A fitted model's guesses for real and hypothetical materials (not calculations).

compound	symmetry	case	theory	remark	acceptor ionization energy (−/0) [eV]
BaZn2As2	No. 62	C_As center	ML-r2SCAN with HSE06 band edges	further charges may be stable	0.00
Cu2Si2S5	No. 36	S_Cu center	ML-r2SCAN with HSE06 band edges	further charges may be stable	0.89
CaTe2O5	P21/c	N on O's site	ML-HSE06	further charges may be stable	1.65
WSe2 (tungsten diselenide)	No. 194	Ta_W center	ML-HSE06	further charges may be stable	0.12
YMoN3	No. 15	N_i center	ML-DD-RSH-CAM	further charges may be stable	2.30
LuCu3S3	R-3	Cu vacancy	ML-DD-RSH-CAM	further charges may be stable	0.01
LaCuSnS3	P21/m	Pt on Sn's site	ML-r2SCAN+rVV10 with HSE06 band edges	further charges may be stable	0.76
Ga(IO3)3 (gallium iodate)	No. 173	N_O center	ML-HSE06	further charges may be stable	2.13
ZnSiN2	Pna21	Y on Zn's site	ML-DD-RSH-CAM	further charges may be stable	5.42
Zr3TiO8	No. 121	H_i center	ML-HSE06	further charges may be stable	4.39
SbSiTe3	No. 148	As_Te center	ML-HSE06	further charges may be stable	0.00
MgBeS2	No. 122	Li_Mg center	ML-r2SCAN with HSE06 band edges	further charges may be stable	1.06
CsLaSe2	No. 166	v_La center	ML-DD-RSH-CAM	further charges may be stable	1.45
Sr2CuGaO3S	No. 129	Mg_Ga center	ML-r2SCAN with HSE06 band edges	further charges may be stable	0.13
anti-bixbyite magnesium nitride	-	C_N center	ML-HSE06	further charges may be stable	1.64
ZnGa2GeN4	No. 121	C_N center	ML-DD-RSH-CAM	further charges may be stable	1.70
LiAsF6 (lithium hexafluoroarsenate)	No. 148	Ge_As center	ML-r2SCAN with HSE06 band edges	further charges may be stable	3.57
LuNbO4	C2/c	As on O's site	ML-HSE06	further charges may be stable	3.11
In6Te3Se2S4	I41md	Te on In's site	ML-r2SCAN+rVV10 with HSE06 band edges	further charges may be stable	1.06
Ra3La(BO3)3	No. 148	Be_B center	ML-DD-RSH-CAM	further charges may be stable	2.54
Cu2CdSiTe4	I-42m	Rh on Te's site	ML-HSE06	further charges may be stable	0.51
Bi2TeS2	No. 160	O_Bi center	ML-r2SCAN+rVV10 with HSE06 band edges	further charges may be stable	0.54
Ca(SCN)2 (calcium thiocyanate)	No. 15	S_i center	ML-r2SCAN with HSE06 band edges	further charges may be stable	3.12
GaP (gallium phosphide)	No. 176	Zn_Ga center	ML-r2SCAN+rVV10 with HSE06 band edges	further charges may be stable	0.12
SbOF	Pnma	N on O's site	ML-DD-RSH-CAM	further charges may be stable	1.64
La3BeAlS7	No. 173	Ca_La center	ML-r2SCAN with HSE06 band edges	further charges may be stable	0.42
Zn2SiO4 (zinc silicate)	No. 62	Co_Zn center	ML-r2SCAN with HSE06 band edges	further charges may be stable	4.88
SnGe3O8	No. 65	N_O center	ML-DD-RSH-CAM	further charges may be stable	3.33
GeSi7	P-43m	Al on Ge's site	ML-r2SCAN with HSE06 band edges	further charges may be stable	0.03
MnCO3 (manganese carbonate)	No. 59	K_Mn center	ML-DD-RSH-CAM	further charges may be stable	2.21
TiAs2O7 (titanium pyroarsenate)	No. 15	Fe_Ti center	ML-HSE06	further charges may be stable	1.25
Cd2MgWO6	No. 14	Mg_W center	ML-r2SCAN with HSE06 band edges	further charges may be stable	1.25